Crystal & Space group & System & Functional & Remark & Trap level E_t − E_v (+/0) [eV] \\
\hline
AgIn5Se8 & P-42m & interstitial In & ML-HSE & further charges may be stable & 1.20 \\
trigonal Pd$_{3}$P$_{2}$S$_{8}$ & No. 164 & Ho on the Pd site & ML-HSE & further charges may be stable; 4f levels left out & 2.09 \\